Every entry in this file is a machine-learned estimate of what the listed functional would return, not a calculated or measured result. Some random noise has been added.

The binding energy of the complex for neutral pair from neutral constituents (isolated defects minus complex) for a defect pair of a substitutional niobium dopant and interstitial nitrogen in diamond cubic Si (No. 227), according to ML-HSE06, is 2.92 eV.
Checked the ML-r2SCAN best-site segregation energy (interface minus semiconductor interior) for Zn occupying one Si site placed at the PdGa5-on-Si(100) interface (remark: an idealized interface) and got -1.9 eV.
Estimated film-substrate work of separation (including relaxation, with the impurity remaining on the surface where it is more stable) for Na(110) on Ru-ended caesium chloride-structured RuSi(111) with B at 2.7 atoms per nm² where the two meet (remark: this method has passed no lab check, and failed one on pairs that react) (ML-r²SCAN+rVV10): 1.63 J m⁻².
Here the segregation energy (dopant energy at the best interface site minus that inside the semiconductor) for one As atom in place of a host Ge atom at the junction of Pd2Ge and Ge(111) (remark: an idealized interface) is given by ML-r2SCAN as about -1.19 eV.
Entry for the LaGe/Si(111) heterointerface hosting the S_Si substitutional defect (remark: an idealized interface): ML-r2SCAN segregation energy (dopant energy at the best interface site minus that inside the semiconductor) = -3.72 eV.
ML-r2SCAN puts the interfacial segregation energy (energy at the preferred interface site, taking the semiconductor interior as zero) for interstitial Ti placed at the Al0.6Nd0.4O1.5-on-Si(100) interface (remark: an idealized interface; a learned potential made the glass) at about -1.4 eV.
For an Au-for-Si substitution adjacent to interstitial Zn in zinc blende Si0.5Ge0.5 (F-43m, modeled as an ordered alloy), we find the ML-HSE06 complex binding energy (energy released on pairing) for neutral defects to be 1.4 eV.
With exchange and correlation described by ML-r2SCAN, the interface segregation energy for P substituting for Ge at the buried interface of Au (fcc)-covered Ge(100) (remark: an idealized interface) is -1.2 eV.
Result for Cu at an interstitial site adjacent to O-site P in anatase (TiO2), ML-HSE06 level, binding energy (positive if they attract) (between neutral defects): 2.08 eV.
For reference, the ML-HSE06 binding energy (positive if they attract) (between neutral defects) for Si on Ce's site next to interstitial vanadium in ceria (CeO2) (Fm-3m) is 3.1 eV.
With exchange and correlation described by ML-r²SCAN+rVV10, the interfacial work of separation (both surfaces relaxed, impurity retained by the one that binds it more strongly) for Al3Sc(111) in contact with B-ended aluminium diboride-structured HfB2(0001) across an interface containing 0.81 ML of N (remark: this method has passed no lab check, and failed one on pairs that react) is about 1.4 J m⁻².
[ML-HSE06] The pair binding energy (positive = bound) for neutral pair from neutral constituents for Ru on Si's site next to Sc on Si's site in diamond cubic Si (Fd-3m) is 1.67 eV.
